Within ML-HSE06, amorphous Si₀.₄₇Sb₀.₂₃S₀.₃ (remark: a learned potential made the glass) is found to have a predicted gap without tail states of 1.8 eV.